Approximate values from a learned model:

[ML-HSE06 hybrid DFT] K3In2Bi5Se5S5 (P21): estimated E_gap = 1.26 eV
[ML-GW (G₀W₀@r2SCAN)] CaSiW2O7 (P21): estimated E_gap = 1.48 eV
[ML-HSE06 hybrid DFT] BiSe3Tb (Pnma) (remark: 4f levels left out): estimated E_gap = 1.77 eV
[ML-HSE06 hybrid DFT] BeCl8HfLi2 (P4/nmm): estimated E_gap = 4.78 eV
[ML-GW (G₀W₀@r2SCAN)] Cu2SrGeS4 (I-42m): estimated E_gap = 1.79 eV
[ML-DD-r2SCANH with spin-orbit coupling] BiO6ScSr2 (P2_1/c): estimated E_gap = 4.59 eV
[ML-HSE06 hybrid DFT] Br7I6Ta3Te2 (C2/m): estimated E_gap = 1.65 eV
[ML-HSE06 hybrid DFT] Mg2O6PtTi (P2_1/c): estimated E_gap = 3.04 eV
[ML-HSE06 hybrid DFT] Ac2Cu3ErK3O9 (C2) (remark: 4f levels left out): estimated E_gap = 2.65 eV
[ML-HSE06 hybrid DFT] CsRbH12Br2N4 (C2/c): estimated E_gap = 5.33 eV
[ML-HSE06 hybrid DFT] Cs2SnTe3 (Cmce): estimated E_gap = 1.71 eV
[ML-HSE06 hybrid DFT] Gd3IrK3O8 (R-3m): estimated E_gap = 1.53 eV
[ML-HSE06 hybrid DFT] BaMg3CdS5 (P21/c): estimated E_gap = 3.39 eV
[ML-HSE06 hybrid DFT] KNdSe3Zn (Cmcm) (remark: 4f levels left out): estimated E_gap = 2.83 eV
[ML-HSE06 hybrid DFT] delta-Eu2O7Si2 (Pnma): estimated E_gap = 3.37 eV
[ML-HSE06 hybrid DFT] Ba2O2Se2Sn (I4/mmm): estimated E_gap = 0.97 eV